# A fitted model's guesses for possibly hypothetical materials (not simulated directly)

ML-r²SCAN+rVV10 gives Se16H10 in P21/c, no. 14 a characteristic Debye temperature Θ of 156 K.

ML-r²SCAN with HSE06's shift predicts that melt-quenched amorphous Al0.58Mg0.26Si0.16O1.45 (remark: a learned potential made the glass; this method failed a lab check) has an optical constant n at 633 nm of 1.634.